These calculated values have been blurred a little, so none is exact

monoclinic HfO2 [P21/c], Sc on Hf's site next to Sn on Hf's site by approximate HSE → complex binding energy (positive if bound) for (Sc<sub>Hf</sub>-Sn<sub>Hf</sub>)<sup>0</sup> formed from Sc<sub>Hf</sub><sup>0</sup> + Sn<sub>Hf</sub><sup>0</sup> -0.07 eV